Surrogate-model predictions

Crystal & Space group & System & Functional & Remark & Result \\
\hline
3C-SiC & - & interstitial vanadium complexed with Ge on the Si site & ML-HSE06 & shallow levels aren't counted & trap level E$_{t}$ − E$_{v}$ (+3/+2) 0.49 eV \\
cubic Y2O3 & Ia-3 & carbon at an yttrium site paired with carbon replacing an yttrium atom & ML-HSE06 & shallow levels aren't counted & 0/-2 thermodynamic level (from VBM) 3.97 eV \\